Compound & Space group & Functional & Bulk modulus B [GPa] \\
\hline
trigonal Cu$_{4}$La$_{2}$SO$_{3}$ & P-3m1 & ML-r²SCAN & 107 \\
orthorhombic Zn$_{4}$La$_{5}$ & Pnma & ML-r²SCAN & 41.0 \\
hexagonal SnNaAs & P6$_{3}$mc & ML-r²SCAN & 32.5 \\
IrCu2Zn5 & P4/mmm & ML-r²SCAN & 147 \\
tetragonal PdTiSb & P4/nmm & ML-r²SCAN & 122 \\
rhombohedral ErLi$_{3}$Ba$_{3}$Te$_{3}$S$_{27}$ & R3m & ML-r²SCAN & 20.9 \\
monoclinic Au$_{2}$Hf$_{6}$N & P2$_{1}$/c & ML-r²SCAN & 151 \\
CaCdGa4O8 & Fmm2 & ML-r²SCAN & 110 \\